formula & functional & remark & Young modulus [GPa] \\
\hline
amorphous Hf51Zr27Ge22 oxide & ML-r2SCAN+rVV10 & a learned potential made the glass & 127 \\
amorphous SnO₂-In₂O₃-SiO₂ (molar ratio 53.4:24.2:22.4) & ML-r2SCAN+rVV10 & a learned potential made the glass & 107 \\
amorphous SnO₂-ZnO-Ga₂O₃ (molar ratio 85.4:10.4:4.2) & ML-r2SCAN+rVV10 & a learned potential made the glass & 127 \\
amorphous Sb₆₈Se₁₆Te₁₆ & ML-r2SCAN+rVV10 & a learned potential made the glass & 26.4 \\
amorphous Fe₇₈B₁₆Ge₆ & ML-r2SCAN & a learned potential made the glass; the modulus is about 15% above a fully relaxed glass's & 158 \\
amorphous Al₂O₃-SrO (molar ratio 65.3:34.7) & ML-r2SCAN+rVV10 & a learned potential made the glass & 107 \\
amorphous Na₂O-SiO₂-P₂O₅ (molar ratio 26.7:51.9:21.5) & ML-r2SCAN+rVV10 & a learned potential made the glass & 43.1 \\
amorphous Ni78Ti22 oxide & ML-r2SCAN+rVV10 & a learned potential made the glass & 112 \\
amorphous Si₀.₂₄B₀.₀₅N₀.₀₅H₀.₆₆ (ρ = 1.886 g/cm³) & ML-r2SCAN+rVV10 & a learned potential made the glass & 55 \\
amorphous Al₂O₃-BaO (molar ratio 73.9:26.1) & ML-r2SCAN+rVV10 & a learned potential made the glass & 109 \\
amorphous Hf48Zn26Al26 oxynitride with 28% N & ML-r2SCAN+rVV10 & a learned potential made the glass & 143 \\
amorphous Ga₂O₃-ZnO-Al₂O₃ (molar ratio 26.9:50.7:22.4) & ML-r2SCAN+rVV10 & a learned potential made the glass & 109 \\
amorphous SiO₂-Li₂O (molar ratio 95.3:4.7) & ML-r2SCAN+rVV10 & a learned potential made the glass & 68 \\
amorphous SiO₂-MgO-Al₂O₃ (molar ratio 55.7:35:9.3) & ML-r2SCAN+rVV10 & a learned potential made the glass & 93 \\
amorphous Zr54Mg46 oxynitride with 25% N & ML-r2SCAN+rVV10 & a learned potential made the glass & 136 \\
amorphous Si86Mg14 oxynitride with 80% N & ML-r2SCAN+rVV10 & a learned potential made the glass & 211 \\
amorphous Sb13Ge33Se28Te26 & ML-r2SCAN+rVV10 & a learned potential made the glass & 24.8 \\
amorphous Fe67Zn33 & ML-r2SCAN & a learned potential made the glass; the modulus is about 15% above a fully relaxed glass's & 117 \\
amorphous C₄₈H₃₀Ti₂₂ (ρ = 1.849 g/cm³) & ML-r2SCAN+rVV10 & a learned potential made the glass & 121 \\
amorphous B₂O₃/Y₂O₃-doped Al₂O₃ (16 mol% B₂O₃ and 5 mol% Y₂O₃) & ML-r2SCAN+rVV10 & a learned potential made the glass & 140 \\
amorphous C44N31Si25 at 2.998 g/cm³ & ML-r2SCAN+rVV10 & a learned potential made the glass & 309 \\
amorphous Al₂O₃-TeO₂-ZrO₂ (molar ratio 49.3:32.8:17.9) & ML-r2SCAN+rVV10 & a learned potential made the glass & 115 \\
amorphous Ta52Hf28Ti20 oxide & ML-r2SCAN+rVV10 & a learned potential made the glass & 108 \\
amorphous Se₅₈Zn₃₀Ge₁₂ & ML-r2SCAN+rVV10 & a learned potential made the glass & 30.0 \\